Calculated results with some random noise added

{"formula": "GaN", "case": "complex of a Fe atom occupying a Ga lattice site and a Li atom occupying a Ga lattice site", "xc": "approximate HSE06", "Eb (Fe_{Ga}^0 + Li_{Ga}^0 -> (Fe_{Ga}-Li_{Ga})^0, isolated defects minus complex) [eV]": 0.41}
{"formula": "o-HfO2", "sg": "Pca21", "case": "complex of an Al atom occupying a Hf lattice site and a Sr atom occupying a Hf lattice site", "xc": "approximate HSE06", "remark": "the host may rearrange around Al_Hf–Sr_Hf(+3); the host may rearrange around Al_Hf(+1); the host may rearrange around Sr_Hf(+2)", "Eb (Fermi level at the host's own trapped hole's level, isolated defects minus complex) [eV]": 0.87}
{"formula": "α-quartz SiO2", "sg": "P3221", "case": "B on Si's site next to Ga on Si's site", "xc": "approximate HSE06", "Eb (B_{Si}^0 + Ga_{Si}^- -> (B_{Si}-Ga_{Si})^-, isolated defects minus complex) [eV]": 1.19}
{"formula": "beta-Ga2O3", "sg": "C2/m", "case": "complex of a N atom occupying an O lattice site and a Zn atom occupying a Ga lattice site", "xc": "approximate HSE06", "remark": "N_O–Zn_Ga(+1) is lower with its parts further apart; N_O–Zn_Ga(+1) has rearranged away from the named sites; the host may rearrange around N_O–Zn_Ga(+1)", "Eb (N_{O}^2+ + Zn_{Ga}^- -> (N_{O}-Zn_{Ga})^+, isolated defects minus complex) [eV]": 1.24}
{"formula": "4H-SiC", "case": "complex of a Ga atom occupying a Si lattice site and Si on the C site", "xc": "approximate HSE06", "remark": "Ga_Si–Si_C(+1) can rearrange into a lower defect; Ga_Si–Si_C can rearrange into a lower defect", "(+/0) donor level above the valence band [eV]": 0.7}